# Properties predicted by machine learning for known or invented materials (not first-principles results)

ML-r²SCAN run on layered hexagonal MoMgN2, temp. 300 K finished: lattice component of thermal diffusivity = 21 mm²/s
ML-r2SCAN+rVV10 run on cubic NbN (100)/trigonal Ta2N (0001) interface, lattice match 3 finished: contact potential difference = -1.7 eV
ML-r²SCAN run on SbTe2Se6 (space group P-31m) finished: N(E_F) = 0.35 per eV per atom
ML-r2SCAN shifted to the HSE06 gap run on pyrite-type OsO2 finished: zero-frequency electronic refractive index = 4.2